Predictions of a model fitted to DFT for real and hypothetical materials (not first-principles results):

ML-r2SCAN run on Be₂Po₃Zn (space group Fdd2, No. 43) finished: estimated bandgap energy = 1.56 eV
ML-r2SCAN run on CuS₄SnZr (space group Pmm2, No. 25) finished: B_0 = 51.5 GPa
ML-r2SCAN run on Cu2InGaTe4 (space group I-4), (110) surface finished: surface energy = 0.39 J m⁻²
ML-RPBE run on MgTiO3 (space group I4/mcm), (001) surface finished: E_ads(O) from RPBE = 2.76 eV
ML-r²SCAN+rVV10 run on PH₂₅C₁₅SO₆ (space group P2₁/c, No. 14) finished: B_0 = 12.6 GPa
ML-r2SCAN run on Ir (space group Fm-3m), dilute Hf solute finished: ΔH_sol (elemental solute reference) = -2.50 eV
ML-r2SCAN run on PtV/a-Al₂O₃ interface (remark: a learned potential made the glass) finished: W_sep (unrelaxed) = 2.11 J m⁻²
ML-r²SCAN+rVV10 run on In₄Pt₂RbS₉ (space group P1, No. 1) finished: electron effective mass m* = 2.48 m0
ML-r2SCAN run on Zr3Ir on β-Ga2O3(100) finished: specific interfacial energy = -3.93 J m⁻²
ML-r2SCAN run on In₄O₇Sr(311̄) surface (space group C2/c, No. 15) finished: ΔE_CO* (r2SCAN) = -0.65 eV
ML-r2SCAN run on PuScO4 (space group P2/c) (remark: without LO-TO splitting) finished: highest Γ-point phonon frequency = 691 cm⁻¹
ML-r2SCAN run on aragonite-type BLaO₃ finished: hole eff. mass = 2.17 m0
ML-r2SCAN run on melt-quenched amorphous Ti₀.₅Hf₀.₅O₁.₇₉₇N₀.₁₃₅ (remark: a learned potential made the glass) finished: ε(0) = 24.7
ML-r²SCAN+rVV10 run on ClH₆KN₂ (space group C2/c, No. 15) finished: hole eff. mass = 6.3 m0
ML-r2SCAN run on BGa₂Ni₈(011) surface (space group Immm, No. 71) finished: surface energy = 2.09 J m⁻²
ML-r²SCAN+rVV10 with HSE06 band edges run on Bi₂S₃(100)/Ta₂O₅(110) heterointerface finished: valence-band offset (film minus the substrate) = 1.13 eV